Machine-learning estimates, not calculations

{"compound": "Im3̄m tantalum(111) with a Fm3̄m copper(100) overlayer", "method": "estimated r2SCAN+rVV10", "work of separation (WoS) [J/m²]": 3.7}
{"compound": "aluminum(001)/palladium silicide (0001) (Fe2P type) interface", "method": "estimated r2SCAN+rVV10", "remark": "this method has passed no lab check, and failed one on pairs that react", "interfacial cleavage energy [J/m²]": 3.1}
{"compound": "Au(111) on VSi2(11−21) (C40 structure)", "method": "estimated r2SCAN+rVV10", "remark": "this method has passed no lab check, and failed one on pairs that react", "interfacial cleavage energy [J/m²]": 2.61}
{"compound": "Fm-3m Al(111) on Pnnm In4Se3(010)", "method": "estimated r2SCAN+rVV10", "remark": "this method failed a lab check: work of separation", "work of separation (WoS) [J/m²]": 0.41}
{"compound": "R3̄m RbHoSe₂(101̄1) with a P3̄m1 CaMg₂Sb₂(0001) overlayer", "method": "estimated r2SCAN+rVV10", "work of separation (WoS) [J/m²]": 0.46}
{"compound": "P6₃/mmc MgMoN₂(101̄0) with a Pn3̄m cuprous oxide (111) overlayer", "method": "estimated r2SCAN+rVV10", "work of separation (WoS) [J/m²]": 1.58}
{"compound": "Pnma SrNbO₃(010) with a Fm3̄m diiridium phosphide (110) overlayer", "method": "estimated r2SCAN+rVV10", "work of separation (WoS) [J/m²]": 2.36}
{"compound": "R3̄m PtCoO₂(0001) with an I4/mcm pentatantalum trisilicide (101) overlayer", "method": "estimated r2SCAN+rVV10", "work of separation (WoS) [J/m²]": 6.52}
{"compound": "I4₁/amd tin(100) with a P6₃/mmc Ti₂GaN(0001) overlayer", "method": "estimated r2SCAN+rVV10", "work of separation (WoS) [J/m²]": 3.33}
{"compound": "P3̄m1 BaMg₂P₂(0001) with a Fm3̄m argon(111) overlayer", "method": "estimated r2SCAN+rVV10", "work of separation (WoS) [J/m²]": 0.12}
{"compound": "P6/mmm LaCu₂(0001) with a Fm3̄m cobalt disilicide (110) overlayer", "method": "estimated r2SCAN+rVV10", "work of separation (WoS) [J/m²]": 2.95}
{"compound": "Fd3̄m SrPd₂(110) with a Fd3̄m LaRh₂(100) overlayer", "method": "estimated r2SCAN+rVV10", "work of separation (WoS) [J/m²]": 2.52}
{"compound": "P6₃/mmc chromium aluminum carbide (101̄0) with a Fm3̄m lanthanum monosulfide (100) overlayer", "method": "estimated r2SCAN+rVV10", "work of separation (WoS) [J/m²]": 1.31}
{"compound": "Fm3̄m barium selenide (100) with a Pm3̄m YPt₃(100) overlayer", "method": "estimated r2SCAN+rVV10", "remark": "this method failed a lab check: work of separation", "work of separation (WoS) [J/m²]": 1.39}
{"compound": "F4̄3m aluminum phosphide (111)B with a P6₃/mmc ruthenium(0001) overlayer", "method": "estimated r2SCAN+rVV10", "remark": "this method failed a lab check: work of separation", "work of separation (WoS) [J/m²]": 3.26}
{"compound": "P6/mmm scandium diboride (112̄0) with a P4/nmm Ta₂Se(001) overlayer", "method": "estimated r2SCAN+rVV10", "work of separation (WoS) [J/m²]": 0.92}
{"compound": "C2221 BaNb2O6(001) on R-3m KLaO2(0001)", "method": "estimated r2SCAN+rVV10", "work of separation (WoS) [J/m²]": 1.05}
{"compound": "Pm3̄m TmIn₃(111) with a P6₃/mmc holmium(101̄1) overlayer", "method": "estimated r2SCAN+rVV10", "work of separation (WoS) [J/m²]": 2.17}
{"compound": "Cmcm yttrium monosilicide (010) with a Fm3̄m lead(100) overlayer", "method": "estimated r2SCAN+rVV10", "work of separation (WoS) [J/m²]": 1.38}
{"compound": "Fm3̄m rubidium bromide (110) with a Pm3̄m PrHg(111) overlayer", "method": "estimated r2SCAN+rVV10", "remark": "this method failed a lab check: work of separation", "work of separation (WoS) [J/m²]": 0.47}
{"compound": "Pbca HfO2(001) on Pnma SrCaSn(100)", "method": "estimated r2SCAN+rVV10", "work of separation (WoS) [J/m²]": 1.25}
{"compound": "Pm3̄m TbMg(111) with a Fm3̄m palladium(100) overlayer", "method": "estimated r2SCAN+rVV10", "work of separation (WoS) [J/m²]": 4.1}
{"compound": "P6₃22 nickel nitride (112̄1) with a P6/mmm yttrium diboride (101̄0) overlayer", "method": "estimated r2SCAN+rVV10", "work of separation (WoS) [J/m²]": 4.78}
{"compound": "F4̄3m boron nitride (100) with a P4/nmm CuMnAs(001) overlayer", "method": "estimated r2SCAN+rVV10", "remark": "this method failed a lab check: work of separation", "work of separation (WoS) [J/m²]": 2.78}
{"compound": "R-3 CaSnO3(0001) on R-3 ZnSnF6(01-12)", "method": "estimated r2SCAN+rVV10", "work of separation (WoS) [J/m²]": 0.68}
{"compound": "P4/mmm CoPt(001) with a Fm3̄m holmium monotelluride (100) overlayer", "method": "estimated r2SCAN+rVV10", "work of separation (WoS) [J/m²]": 2.81}
{"compound": "C2/c Cu6Sn5(100) on Pnma ThS2(011)", "method": "estimated r2SCAN+rVV10", "remark": "this method failed a lab check: work of separation", "work of separation (WoS) [J/m²]": 1.2}
{"compound": "Fd-3m CoAl2O4(100) on I-42d SiO2(001)", "method": "estimated r2SCAN+rVV10", "work of separation (WoS) [J/m²]": 2.75}
{"compound": "Pm3̄m cesium auride (110) with a C2/m Ni₃Sn₄(001) overlayer", "method": "estimated r2SCAN+rVV10", "remark": "this method failed a lab check: work of separation", "work of separation (WoS) [J/m²]": 0.9}
{"compound": "Ag(111) on SnO2-ended BaSnO3(001) (cubic perovskite structure)", "method": "estimated r2SCAN+rVV10", "remark": "this method failed a lab check: a work of adhesion's change between two substrates", "interfacial cleavage energy [J/m²]": 1.2}
{"compound": "P6₃mc gallium nitride (112̄0) with a Cmcm Y₃Ge₄(001) overlayer", "method": "estimated r2SCAN+rVV10", "remark": "this method failed a lab check: work of separation", "work of separation (WoS) [J/m²]": 1.82}
{"compound": "Pd(111) on ZnTiO3(10−14) (ilmenite structure)", "method": "estimated r2SCAN+rVV10", "remark": "this method failed a lab check: a work of adhesion's change between two substrates", "interfacial cleavage energy [J/m²]": 1.22}